Machine-learning estimates, not calculations

| crystal | functional | remark | W<sub>sep</sub> [J m-2] |
|---|---|---|---|
| SnSe(111) [Cmcm] covered by LiH(100) [Fm-3m] | ML-predicted r2SCAN+rVV10 | - | 0.39 |
| TiIr<sub>3</sub>(110) [Pm-3m] covered by Cu(110) [Fm-3m] | ML-predicted r2SCAN+rVV10 | - | 3.96 |
| ZrO<sub>2</sub>(111) [Fm-3m] covered by YbHg(110) [Pm-3m] | ML-predicted r2SCAN+rVV10 | this method failed a lab check: work of separation | 1.33 |
| V<sub>3</sub>S(110) [I-42m] covered by Al(110) [Fm-3m] | ML-predicted r2SCAN+rVV10 | - | 2.42 |
| YMg(100) [Pm-3m] covered by ZrRu(100) [Pm-3m] | ML-predicted r2SCAN+rVV10 | - | 3.77 |
| Ir(111) on TiSi-ended Ti5Si3(10−11) (Mn5Si3 structure) | ML-predicted r2SCAN+rVV10 | this method has passed no lab check, and failed one on pairs that react | 5.17 |
| TiN(001) on NaF(110) (rock salt structure) | ML-predicted r2SCAN+rVV10 | this method failed a lab check: a work of adhesion's change between two substrates | 0.72 |
| R-3m PtCoO2(0001) on P41212 SiO2(001) | ML-predicted r2SCAN+rVV10 | this method failed a lab check: work of separation | 2.92 |
| CdS(111)A [F-43m] covered by CdSe(0001)B [P6<sub>3</sub>mc] | ML-predicted r2SCAN+rVV10 | - | 1.43 |
| Fm-3m Ca(100) on Pm-3m BaNbO3(100) | ML-predicted r2SCAN+rVV10 | - | 2.34 |
| P4/mmm CuAu(101) on P42/mnm GeO2(100) | ML-predicted r2SCAN+rVV10 | this method failed a lab check: work of separation | 1 |
| PdSe<sub>2</sub>(001) [Pbca] covered by CuScO<sub>2</sub>(11-22) [P6<sub>3</sub>/mmc] | ML-predicted r2SCAN+rVV10 | - | 0.81 |